crystal	symmetry	case	theory	formation energy of a close antisite pair [eV]
Li7O13PaSr3Ti2	R3m	Sr and Ti on each other's sites, charge: 0	ML-r2SCAN	2.62
TiCrPd14	P4/mmm	Ti and Pd on each other's sites, charge: 0	ML-r2SCAN	0.20
vanadium zinc nitride V3Zn2N	P4_132	V and Zn on each other's sites, charge: 0	ML-r2SCAN	2.52
indium aluminum nitride InAlN2	I-42d	Al and In on each other's sites, charge: 0	ML-r2SCAN	0.76
tin iridium oxide SnIr3O8	P-1	Sn and Ir on each other's sites, charge: 0	ML-r2SCAN	0.24
NaLaFeTcO6	P21/m	Fe and Tc on each other's sites, charge: 0	ML-r²SCAN+U	0.47
LaPdAl3 intermetallic	I4mm	Al and Pd on each other's sites, charge: 0	ML-r2SCAN	0.19
lithium tantalum boride Li4Ta9B5	Cm	B and Ta on each other's sites, charge: 0	ML-r2SCAN	4.38
ZnTa2 intermetallic	Fm-3m	Zn and Ta on each other's sites, charge: 0	ML-r2SCAN	0.94
yttrium aluminum germanide YAlGe	P-6m2	Al and Ge on each other's sites, charge: 0	ML-r2SCAN	0.97
lutetium molybdenum oxide Lu2MoO6	C2/c	Lu and Mo on each other's sites, charge: 0	ML-r2SCAN	2.75
Nb3Fe intermetallic	Pm-3n	Nb and Fe on each other's sites, charge: 0	ML-r2SCAN	0.47
AgSc2Ru intermetallic	P4/mmm	Sc and Ag on each other's sites, charge: 0	ML-r2SCAN	1.69
actinium platinum telluride Ac4Pt3Te	P3m1	Ac and Pt on each other's sites, charge: 0	ML-r2SCAN	4.38
SbOBr	C2/m	Sb and Br on each other's sites, charge: 0	ML-r2SCAN	3.24
cadmium gallate	Pnma	Cd and Ga on each other's sites, charge: 0	ML-r2SCAN	1.70
titanium yttrium carbide Ti3Y4C6	R-3m	Y and Ti on each other's sites, charge: 0	ML-r2SCAN	2.09
BBeCdLi4Zn	Fm-3m	Cd and Be on each other's sites, charge: 0	ML-r2SCAN	0.07
barium iridium germanide Ba7Ir12Ge12	R-3m	Ge and Ir on each other's sites, charge: 0	ML-r2SCAN	1.72
Al3O14Si2Sr3Ta	P321	Al and Si on each other's sites, charge: 0	ML-r2SCAN	1.05
nickel germanide Ni3Ge4	R-3m	Ni and Ge on each other's sites, charge: 0	ML-r2SCAN	1.59
LuTaO4	P2/c	Lu and Ta on each other's sites, charge: 0	ML-r2SCAN	2.35
strontium aluminum phosphide SrAlP	P6_3/mmc	P and Al on each other's sites, charge: 0	ML-r2SCAN	2.43
Ca2OSe	R-3m	Se and Ca on each other's sites, charge: 0	ML-r2SCAN	8.70
Cu2WO4	Cmc21	Cu and W on each other's sites, charge: 0	ML-r2SCAN	2.76
zinc silicon nitride	Pna2_1	Si and Zn on each other's sites, charge: 0	ML-r2SCAN	2.98
Co2VTi intermetallic	Fm-3m	Ti and V on each other's sites, charge: 0	ML-r2SCAN	0.12
manganese chromium telluride Mn2CrTe3	C2	Cr and Mn on each other's sites, charge: 0	ML-r2SCAN	0.50
silver zinc gallium selenide AgZn2GaSe4	I-42m	Ag and Zn on each other's sites, charge: 0	ML-r²SCAN+rVV10	0.31
titanium tantalum nitride Ti5TaN6	C2/m	Ti and Ta on each other's sites, charge: 0	ML-r2SCAN	-0.25
AsF4Na	P2_1/c	F and As on each other's sites, charge: 0	ML-r2SCAN	3.27
ZrPd6Bi intermetallic	P4/mmm	Pd and Zr on each other's sites, charge: 0	ML-r2SCAN	1.43